Within ML-r2SCAN, the (111) surface of UIrPt4 (space group F-43m) is found to have an electron work function of 4.87 eV. Within ML-r2SCAN, BaHf<sub>2</sub>NbO<sub>6</sub>(0001) (space group P-62m) is found to have an ionization potential of 1.70 eV. P6<sub>3</sub>/mmc GaS(0001) on top of P6<sub>2</sub>22 CrSi<sub>2</sub>(10-10) was studied in ML-r2SCAN+rVV10 (remark: this method failed a lab check), where its work of separation equals 0.79 J m⁻². Within ML-r2SCAN+D3, amorphous Ge18As25Se46Te11 (remark: a learned potential made the glass) is found to have an energy of formation of -0.05 eV/atom. melt-quenched amorphous Se<sub>64</sub>P<sub>29</sub>Ge<sub>7</sub> was studied in ML-r2SCAN+rVV10 (remark: a learned potential made the glass), where its volumetric mass density equals 3.79 g/cm³. PdPtBi<sub>6</sub> (space group R-3) was studied in ML-r2SCAN+rVV10, where its bulk modulus equals 68 GPa. the TaMoN–AlP(001) interface was studied in ML-r2SCAN, where its interface energy equals 0.38 J m⁻². Within ML-r2SCAN+rVV10, melt-quenched amorphous Se<sub>36</sub>Sb<sub>34</sub>S<sub>30</sub> (remark: a learned potential made the glass) is found to have a formation energy E<sub>f</sub> of -0.15 eV/atom. BaRh2(Ta2S7)2 (space group C2) was studied in ML-r2SCAN, where its modulus of rigidity equals 16.4 GPa. Within ML-r2SCAN, InPt on amorphous Al2O3 (remark: a learned potential made the glass; this method failed a lab check) is found to have an EWF of 4.26 eV. Cs<sub>2</sub>BeH<sub>4</sub>(100) (space group Pnma) was studied in ML-r2SCAN, where its ionization potential equals 4.37 eV. Pd<sub>6</sub>Au<sub>3</sub>Ga(0001) (space group R-3m) was studied in ML-RPBE, where its RPBE-calculated oxygen adsorption energy ΔE_O* equals 1.92 eV.